Machine-learning estimates, not calculations

alpha-GaN, F at an interstitial site as a nearest neighbour of one Fe atom in an interstitial position
functional: ML-predicted HSE06
remark: shallow levels aren't counted
transition level above valence band (0/-1): 3.17 eV